Predictions of a model fitted to DFT for real and hypothetical materials (not calculations).

C in hcp Co at 400 K by ML-r2SCAN => free energy of segregation to grain boundaries -0.58 eV
Pt host with Bi solute at T = 700 K by ML-r2SCAN => free energy of segregation to grain boundaries -0.69 eV
Ni host with Mo solute at T = 550 K by ML-r2SCAN => free energy of segregation to grain boundaries -0.28 eV
Mg in Mo at 850 K by ML-r2SCAN => free energy of segregation to grain boundaries -0.49 eV